Estimates, from a fitted model

Columns: ML-estimated thermal conductivity κ [W m⁻¹ K⁻¹]; ML-estimated volume per atom [Å³]; ML-estimated Debye temperature Θ_D [K]
MgGeAs2 = 8.4 24.3 300
Ca3.33Nd0.67P3 (I-43d) = 1.81 24.5 360
TlTbS2 = 1.30 26.0 210
Cu3NbS3.18Se0.82 = 2.95 20.7 280
Ga2MoS4 = 3.52 21.7 260
KCa2Br5 = 1.07 34.8 160
ZnSiHgO3F2 = 1.78 12.05 310
KBiTe2 = 0.78 36.3 170